Approximate values: calculated results with some random noise added.

Result for interstitial H next to interstitial N in wurtzite AlN (P63mc) (remark: H_i–N_i(-4) may not be converged), approximate r2SCAN level, transition level above valence band (-2/-4): 4.6 eV.
Based on approximate HSE06, the transition level above valence band (0/-1) for a defect pair of a sulfur-for-oxygen substitution and a gallium-site vacancy in β-Ga2O3 (remark: S_O–v_Ga can rearrange into a lower defect) is estimated at about 2.82 eV.
Estimated transition level above valence band (0/-2) for a defect pair of a lanthanum-for-hafnium substitution and an yttrium-for-hafnium substitution in HfO2 (Pca21) (approximate HSE06): 0.93 eV.
The approximate PBE0 number for the transition level above valence band (+1/0) of Mg on Sc's site next to N on O's site in cubic Sc2O3 (Ia-3) is 2.76 eV.
